Surrogate-model predictions

When a PtSi (011)/Tl (0001) stack is calculated with ML-estimated r²SCAN+rVV10, the separation work is 1.37 J m⁻².
When a SrTl (100)/cubic CdS (110) stack is calculated with ML-estimated r²SCAN+rVV10 (remark: this method failed a lab check: work of separation), the separation work is 1.17 J m⁻².
When I-42m Cu2CdSnS4(001) on I41/a BaMoO4(001) is calculated with ML-estimated r²SCAN+rVV10, the separation work is 0.51 J m⁻².
When a CaTi<sub>2</sub>O<sub>4</sub> (021)/YVO<sub>4</sub> (100) stack is calculated with ML-estimated r²SCAN+rVV10 (remark: this method failed a lab check: work of separation), the separation work is 2.19 J m⁻².
We ran ML-estimated r²SCAN+rVV10 on Fm-3m Pd(111) on Fm-3m LiH(100) (remark: this method failed a lab check: work of separation) and found that its separation work is 1.69 J m⁻².
When P63/mmc Lu(0001) on Pnma BaCO3(001) is calculated with ML-estimated r²SCAN+rVV10 (remark: this method failed a lab check: work of separation), the separation work is 1.01 J m⁻².
We ran ML-estimated r²SCAN+rVV10 on a Fe (110)/YbPd (111) stack and found that its separation work is 2.9 J m⁻².
When the rock salt-type ScN (001)/Mo (110) interface is calculated with ML-estimated r²SCAN+rVV10 (remark: this method failed its lab check), the ideal work of separation (W<sub>sep</sub>) is 2.19 J m⁻².
We ran ML-estimated r²SCAN+rVV10 on a WTe<sub>2</sub> (001)/Pt<sub>2</sub>Si (101) stack and found that its separation work is 0.87 J m⁻².
When the C-terminated antiperovskite-type Ti<sub>3</sub>AlC (001)/RuAl (110) interface is calculated with ML-estimated r²SCAN+rVV10 (remark: this method has passed no lab check, and failed one on pairs that react), the ideal work of separation (W<sub>sep</sub>) is 4.12 J m⁻².
When a RbLaSe<sub>2</sub> (11-20)/As<sub>2</sub>Te<sub>3</sub> (001) stack is calculated with ML-estimated r²SCAN+rVV10, the separation work is 0.44 J m⁻².
When Im-3m Li(110) on P213 RuGe(100) is calculated with ML-estimated r²SCAN+rVV10 (remark: this method failed a lab check: work of separation), the separation work is 2.14 J m⁻².
When a Bi<sub>2</sub>O<sub>2</sub>Se (101)/GdNbO<sub>4</sub> (22-1) stack is calculated with ML-estimated r²SCAN+rVV10, the separation work is 0.49 J m⁻².
We ran ML-estimated r²SCAN+rVV10 on a ScB<sub>2</sub> (10-11)/ScPtSb (110) stack (remark: this method failed a lab check: work of separation) and found that its separation work is 2.25 J m⁻².
We ran ML-estimated r²SCAN+rVV10 on I4/mmm SrGa4(103) on P63/mcm Y5Ge3(10-10) and found that its separation work is 1.85 J m⁻².
We ran ML-estimated r²SCAN+rVV10 on Pb(111) on ReO3(110) (rhenium trioxide structure) (remark: this method has passed no lab check, and failed one on pairs that react) and found that its ideal work of separation (W<sub>sep</sub>) is 0.52 J m⁻².
We ran ML-estimated r²SCAN+rVV10 on an ErMg (111)/Ca<sub>4</sub>As<sub>2</sub>O (001) stack (remark: this method failed a lab check: work of separation) and found that its separation work is 1.25 J m⁻².
When an YbPd (111)/hexagonal MoS<sub>2</sub> (0001) stack is calculated with ML-estimated r²SCAN+rVV10 (remark: this method failed a lab check: work of separation), the separation work is 1.25 J m⁻².
When P213 PdGa(100) on Fm-3m K2PtCl6(100) is calculated with ML-estimated r²SCAN+rVV10 (remark: this method failed a lab check: work of separation), the separation work is 0.47 J m⁻².
We ran ML-estimated r²SCAN+rVV10 on P63/mmc Mg(0001) on F-43m SiC(111)A (remark: this method failed a lab check: work of separation) and found that its separation work is 2.82 J m⁻².
When a LaMg (111)/BeO (11-20) stack is calculated with ML-estimated r²SCAN+rVV10 (remark: this method failed a lab check: work of separation), the separation work is 0.84 J m⁻².
We ran ML-estimated r²SCAN+rVV10 on a CuS<sub>2</sub> (100)/ZnSnP<sub>2</sub> (100) stack (remark: this method failed a lab check: work of separation) and found that its separation work is 0.66 J m⁻².
We ran ML-estimated r²SCAN+rVV10 on a VP (10-10)/RuTe<sub>2</sub> (110) stack (remark: this method failed a lab check: work of separation) and found that its separation work is 1.69 J m⁻².
When R-3 CaPdF6(01-12) on R-3m RbTmO2(0001) is calculated with ML-estimated r²SCAN+rVV10, the separation work is 0.87 J m⁻².
When R3m NiS(02-21) on Pm-3m BaMoO3(100) is calculated with ML-estimated r²SCAN+rVV10, the separation work is 1.51 J m⁻².
When a rhombohedral MoS<sub>2</sub> (0001)/Rb<sub>2</sub>Se (111) stack is calculated with ML-estimated r²SCAN+rVV10, the separation work is 0.26 J m⁻².
When an YB<sub>12</sub> (111)/Hf<sub>2</sub>Ge (112) stack is calculated with ML-estimated r²SCAN+rVV10, the separation work is 5.11 J m⁻².
When a Cu<sub>2</sub>CdSiSe<sub>4</sub> (110)/Bi<sub>2</sub>O<sub>2</sub>Se (112) stack is calculated with ML-estimated r²SCAN+rVV10, the separation work is 0.49 J m⁻².
We ran ML-estimated r²SCAN+rVV10 on P63/mmc Hf(10-11) on P63/mmc AgCoO2(0001) (remark: this method failed a lab check: work of separation) and found that its separation work is 2.94 J m⁻².
We ran ML-estimated r²SCAN+rVV10 on Cmcm YSi(111) on Cm InGa3N4(010) [wurtzite (11-20)] (remark: this method failed a lab check: work of separation) and found that its separation work is 1.88 J m⁻².
We ran ML-estimated r²SCAN+rVV10 on a Na (100)/LaSe (100) stack and found that its separation work is 0.47 J m⁻².
When a V (110)/Al (111) stack is calculated with ML-estimated r²SCAN+rVV10, the separation work is 4.24 J m⁻².